Estimates for ideal, clean interfaces

compound & theory & remark & work of separation [J/m2] \\
\hline
I4/m Ti5Se4(100) on P-1 Ca2V2O7(001) & ML-r2SCAN+rVV10 & this method failed a lab check: work of separation & 0.88 \\
D03 LaMg$_{3}$ (110)/orthorhombic ZrGe$_{2}$ (010) interface & ML-r2SCAN+rVV10 & - & 2.58 \\
cubic RbCaF$_{3}$ (100)/cubic MgSe$_{2}$ (110) interface & ML-r2SCAN+rVV10 & - & 0.73 \\
cubic ScAl$_{3}$ (110)/cubic PbS (100) interface & ML-r2SCAN+rVV10 & this method failed a lab check: work of separation & 1.47 \\